Rough figures, taken from calculations and perturbed at random

zinc blende boron monoarsenide, interstitial gallium diffusion, 1+ charge state by approximate HSE06 hybrid DFT (remark: r2SCAN's barrier changed by -0.38 eV from the smaller supercell to the larger, so it may not be converged in the cell's size; In r2SCAN a form with the displaced host atom further from the guest, or the host further rearranged, lies up to 0.8 eV below the lowest compact form; The lowest form's or the saddle's largest moves, in the smaller cell and then in HSE06, add up to over 0.8 Å, so HSE06's value is less sure) → migration barrier (in all three dimensions) 1.13 eV
zinc blende ZnTe, interstitial gold diffusion, 1- charge state by approximate r2SCAN meta-GGA → migration barrier (in all three dimensions) 0.37 eV
bulk 2H-moly disulfide, interstitial beryllium diffusion, 2+ charge state by approximate r2SCAN meta-GGA → migration barrier (within the (0 0 1) plane) 0.15 eV
fcc metallic silver, vacancy-mediated indium diffusion on the silver sublattice by approximate r2SCAN meta-GGA → migration barrier (in all three dimensions) 0.71 eV
SiC (F-43m), W migration by the interstitial mechanism, 3C, charge +1, unpaired electrons: 1 by approximate r2SCAN meta-GGA → migration barrier (in all three dimensions) 1.51 eV
WSe2 (P63/mmc), Mg migration by the interstitial mechanism, bulk 2H, charge +2 by approximate r2SCAN meta-GGA → migration barrier (within the (0 0 1) plane) 0.56 eV
wurtzite beryllium monoxide, interstitial germanium diffusion, 4+ charge state by approximate r2SCAN meta-GGA (remark: In r2SCAN another form that isn't compact lies up to 0.2 eV below the one that the barrier counts from) → migration barrier (in all three dimensions) 2.65 eV
ordered zinc blende InGaAs₂, interstitial iron diffusion, 2+ charge state, unpaired electrons: 4 by approximate r2SCAN meta-GGA (remark: The search reached its limit of time before it had tried every likely hop, so a lower path is likelier than usual) → migration barrier (within the (0 0 1) plane) 0.47 eV
corundum aluminum(III) oxide, interstitial arsenic diffusion, 5+ charge state by approximate r2SCAN meta-GGA (remark: r2SCAN's barrier changed by +0.56 eV from the smaller supercell to the larger, so it may not be converged in the cell's size) → migration barrier (in all three dimensions) 4.2 eV
fluorite-type calcium difluoride, vacancy-mediated scandium diffusion on the calcium sublattice, 1- charge state by approximate r2SCAN meta-GGA → migration barrier (in all three dimensions) 1.76 eV
zinc blende aluminium arsenide, vacancy-mediated selenium diffusion on the arsenic sublattice, 2+ charge state by approximate r2SCAN meta-GGA (remark: The guest and the vacancy have formal charges of one sign, so they may repel, and be kept together only by the definition) → migration barrier (in all three dimensions) 2.22 eV
zircon-type hafnium(IV) silicate, vacancy-mediated carbon diffusion on the oxygen sublattice, neutral charge state by approximate r2SCAN meta-GGA (remark: In r2SCAN a form with the empty site further from the guest, or the host further rearranged, lies up to 0.8 eV below the lowest compact form) → migration barrier (along [1 0 0]) 1.86 eV
bulk 2H-tungsten(IV) sulfide, interstitial titanium diffusion, 1+ charge state, unpaired electrons: 3 by approximate r2SCAN meta-GGA → migration barrier (within the (0 0 1) plane) 0.78 eV
diamond-cubic germanium, vacancy-mediated selenium diffusion on the germanium sublattice, 2- charge state by approximate r2SCAN meta-GGA → migration barrier (in all three dimensions) 1.12 eV